At the ML-r2SCAN+rVV10 level, non-crystalline SnTe (atomic ratio Sn:Te = 16:84) (remark: a learned potential made the glass) shows a modulus of elasticity of 22 GPa.
At the ML-r2SCAN+rVV10 level, non-crystalline Sn–Zr–O (18.7 at.% Sn, 14.7 at.% Zr and 66.7 at.% O) (remark: a learned potential made the glass) shows a modulus of elasticity of 131 GPa.
According to ML-r2SCAN+rVV10, non-crystalline Hf–Sc–O (24.6 at.% Hf, 10.5 at.% Sc and 64.9 at.% O) (remark: a learned potential made the glass) has a modulus of elasticity of 147 GPa.
According to ML-r2SCAN+rVV10, non-crystalline In–Sn–Sr–O (19.2 at.% In, 13.5 at.% Sn, 5.8 at.% Sr and 61.5 at.% O) (remark: a learned potential made the glass) has a modulus of elasticity of 102 GPa.
According to ML-r2SCAN+rVV10, non-crystalline Zr–La–Hf–O–N (25.7 at.% Zr, 8.6 at.% La, 4.7 at.% Hf, 36 at.% O and 25 at.% N) (remark: a learned potential made the glass) has a modulus of elasticity of 125 GPa.
At the ML-r²SCAN level, a-Ca$_{7}$B$_{3}$ (remark: a learned potential made the glass; the modulus is about 15% above a fully relaxed glass's) shows a modulus of elasticity of 23 GPa.
At the ML-r²SCAN level, a-ZrCrSiB (atomic ratio Zr:Cr:Si:B = 76:11:3:10) (remark: a learned potential made the glass; the modulus is about 15% above a fully relaxed glass's) shows a modulus of elasticity of 77 GPa.
According to ML-r2SCAN+rVV10, amorphous P54Y25Zn21 oxide (remark: a learned potential made the glass) has a modulus of elasticity of 67 GPa.
According to ML-r2SCAN+rVV10, non-crystalline Ge–Te–O (30.3 at.% Ge, 3 at.% Te and 66.7 at.% O) (remark: a learned potential made the glass) has a modulus of elasticity of 44 GPa.
At the ML-r2SCAN+rVV10 level, non-crystalline Mg–Si–O–N (28.1 at.% Mg, 16.5 at.% Si, 44.4 at.% O and 11.1 at.% N) (remark: a learned potential made the glass) shows a modulus of elasticity of 126 GPa.
At the ML-r2SCAN+rVV10 level, a-TaW (atomic ratio Ta:W = 79:21, 2.933 g/cm3) (remark: a learned potential made the glass) shows a modulus of elasticity of 240 GPa.
According to ML-r2SCAN+rVV10, non-crystalline B–Si–K–O (31.5 at.% B, 5.3 at.% Si, 3.6 at.% K and 59.6 at.% O) (remark: a learned potential made the glass) has a modulus of elasticity of 30 GPa.
At the ML-r2SCAN+rVV10 level, non-crystalline Si–Na–P–Ba–O (21.5 at.% Si, 6.6 at.% Na, 5.8 at.% P, 2.6 at.% Ba and 63.5 at.% O) (remark: a learned potential made the glass) shows a modulus of elasticity of 49 GPa.
According to ML-r2SCAN+rVV10, non-crystalline Si–Al–B–O–N (22.1 at.% Si, 12.7 at.% Al, 6.1 at.% B, 32.5 at.% O and 26.6 at.% N) (remark: a learned potential made the glass) has a modulus of elasticity of 151 GPa.
According to ML-r2SCAN+rVV10, amorphous Si76K24 oxynitride with 43% N (remark: a learned potential made the glass) has a modulus of elasticity of 86 GPa.
At the ML-r2SCAN+rVV10 level, non-crystalline ZnTeSe (atomic ratio Zn:Te:Se = 31:17:52) (remark: a learned potential made the glass) shows a modulus of elasticity of 27 GPa.